Surrogate-model predictions for materials that may not exist (not calculations):

With ML-r²SCAN, we obtain for the (201) face of Nb-Pt-Be compound Nb$_{36}$PtBe$_{23}$ in Pmm2, orthorhombic a surface energy of 2.63 J m-2. Calculations on the (110) face of yttrium bismuth selenide (YBiSe$_{4}$) in P2/c, monoclinic with ML-r²SCAN yield a surface energy of 0.28 J m-2. With ML-r2SCAN+rVV10, we obtain for the (310) surface of IrBi3 in Im-3 a surface energy of 1.01 J m-2. With ML-r²SCAN, we obtain for the (221) face of zirconium aluminum antimonide (Zr$_{6}$AlSb) in Pm-3, cubic a surface energy of 1.63 J m-2. With ML-r²SCAN, we obtain for the (100) surface of YRhO3 in Imma a surface energy of 1.82 J m-2. Calculations on the (10-10) face of Ba-Co-Pt compound BaCo$_{3}$Pt$_{2}$ in P6/mmm, hexagonal with ML-r²SCAN yield a surface energy of 0.94 J m-2. With ML-r²SCAN, we obtain for the (10-1) face of Be$_{8}$Lu$_{4}$CaNa$_{6}$Rb$_{2}$O$_{19}$ in P2/c, monoclinic a surface energy of 0.91 J m-2. With ML-r²SCAN, we obtain for the (101) face of magnesium zirconium tin oxide (Mg$_{8}$ZrSn$_{3}$O$_{16}$) in Imma, orthorhombic a surface energy of 1.49 J m-2. Calculations on the (111) surface of Zr2TiHg2PbCl18 in Pbca with ML-r2SCAN+rVV10 yield a surface energy of 0.20 J m-2. With ML-r²SCAN, we obtain for the (40-1) face of nickel cobalt telluride (NiCo$_{2}$Te$_{6}$) in C2/m, monoclinic a surface energy of 0.34 J m-2. Calculations on the (112) face of titanium tantalum nitride (Ti$_{3}$TaN$_{2}$) in Cmcm, orthorhombic with ML-r²SCAN yield a surface energy of 2.65 J m-2. Calculations on the (100) face of europium bismuth oxide (Eu$_{3}$Bi$_{2}$O) in Cmcm, orthorhombic with ML-r2SCAN+rVV10 yield a surface energy of 0.74 J m-2.